At the ML-DFT-r2SCAN level, FeCo2Pt2 (P4/m, no. 83) shows a predicted band gap of 0.0 eV.